These calculated values have been blurred a little, so none is exact

alpha-quartz GeO2 (P3121, trigonal), F atom occupying an O lattice site neighboring a Ge monovacancy (F_O–V_Ge) by approximate HSE (remark: F_O–v_Ge(-3) may not be converged; F_O–v_Ge can rearrange into a lower defect) → transition level below conduction band (-1/-3) 1.57 eV
monoclinic ZrO2, O self-interstitial neighboring the O self-interstitial (O_i–O_i) by approximate HSE (remark: O_i–O_i(0) is lower with its parts further apart) → transition level below conduction band (+1/0) 4.18 eV